TlTaF6 in R-3m by ML-r²SCAN+U, with HSE06's ε∞ → static dielectric constant 11.9
MgFeHfVO6 in R3 by ML-r²SCAN+U and HSE06 → static dielectric constant 19.2
Sr6GaNiSbH6O13 in Cm by ML-r²SCAN → static dielectric constant 13.5
NiHf2O5 in P-1 by ML-r²SCAN+U and HSE06 → static dielectric constant 16.1
K3Gd(GaH4)6 in C2 by ML-r²SCAN and HSE06 → static dielectric constant 6.8
B3PO3 in C2/m by ML-r²SCAN → static dielectric constant 5.54
BaMg2P2 in P4_2/m by ML-r²SCAN → static dielectric constant 15.2
K6InTe4Cl in P6_3mc by ML-r²SCAN and r²SCAN+rVV10 → static dielectric constant 7.3
Sb2SiS5 in Cc by ML-r²SCAN and PBEsol+U → static dielectric constant 19.7
Rb2GeAs2 in P-4 by ML-r²SCAN and r²SCAN+rVV10 → static dielectric constant 9.6
LiC4IrW2O12 in P4/mmm by ML-r²SCAN+U → static dielectric constant 8.4
W3Se2S14 in P2/m by ML-r²SCANh → static dielectric constant 6.8
ZnLu2Te3Se in P1 by ML-r²SCAN and r²SCAN+rVV10 → static dielectric constant 14.0
BiTeCl in Pnma by ML-r²SCAN and r²SCAN+rVV10 → static dielectric constant 32.8
PbSiO3 in Pm-3m by ML-r²SCANh → static dielectric constant 79
Lu4Y4GaFe7O24 in I4_1/a by ML-HSE06 → static dielectric constant 24.8